Q: What does ML-DFT-HSE06 give for monoclinic Na7Mg8CdSeF23 (#6)?
A: The estimated band gap is 4.0 eV.

Q: What does ML-DFT-HSE06 give for KErP2S6 (P-1) (remark: 4f levels left out)?
A: The estimated band gap is 3.6 eV.

Task: estimate the ML-DFT-HSE06 result for hexagonal Sr3ZnPbO6 (#194).
Answer: estimated band gap 2.9 eV

Task: estimate the ML-DD-r2SCANH with spin-orbit coupling result for tetragonal KTeOF5 (#129).
Answer: estimated band gap 8.9 eV